1. Sr₇VP₂₅Pd₃₅ (Cmcm, orthorhombic): ML-r²SCAN plasma frequency 2.22 eV
2. AcHgIn₂O₆ (R3, rhombohedral): ML-r²SCAN, from the Fermi surface average Drude plasma frequency 1.15 eV
3. SrCaGaPt (Amm2, orthorhombic): ML-r²SCAN plasma frequency 3.68 eV
4. YAuZn₂Al (Imm2, orthorhombic): ML-r²SCAN plasma frequency 6.16 eV
5. LaMgPd₂Zn (I4̄m2, tetragonal): ML-r²SCAN plasma frequency 4.98 eV
6. SmRuP (P63/mmc): ML-r²SCAN r2SCAN plasma frequency 4.39 eV
7. ZrAsTe (C2/m, monoclinic): ML-r²SCAN plasma frequency 1.43 eV
8. La9Ga12Ni3Pt (Pm-3m): ML-r²SCAN plasma frequency 2.25 eV